Estimated by a model fitted to DFT

surrogate r2SCAN run on zinc blende indium(III) phosphide, N interstitial migration, q = -1 finished: migration barrier = 1.54 eV
ML-predicted HSE06 run on alpha-gallium(III) nitride, Be–Be defect pair (Be_i–Be_i) finished: E_bind (positive if bound) for EF at the CBM = -0.05 eV
ML-predicted HSE06 run on h-boron nitride [P63/mmc, #194], Cr–C defect pair (Cr_i–C_B) finished: E_bind (positive if bound) for C_B⁰ + Cr_i⁰ → (C_B-Cr_i)⁰ = 1.82 eV
ML-HSE06 run on rutile stannic oxide [P42/mnm, #136], C–Al defect pair (C_O–Al_Sn) finished: E_bind (positive if bound) for neutral pair from neutral constituents = 3.44 eV